Estimated by a model fitted to DFT

SrGeTeO6 (0001) with a hexagonal La (0001) overlayer
functional: ML-estimated r2SCAN+rVV10
remark: this method failed a lab check: work of separation
ideal work of separation (W_sep): 1.4 J/m2

Pm-3m ThTe(111) on P63/mmc V2AlC(0001)
functional: ML-estimated r2SCAN+rVV10
ideal work of separation (W_sep): 2.7 J/m2

Mg2Sn (111) with a K3P (0001) overlayer
functional: ML-estimated r2SCAN+rVV10
ideal work of separation (W_sep): 0.7 J/m2

P6222 NbSi2(10-10) on Cmcm DyCl3(010)
functional: ML-estimated r2SCAN+rVV10
remark: this method failed a lab check: work of separation
ideal work of separation (W_sep): 0.8 J/m2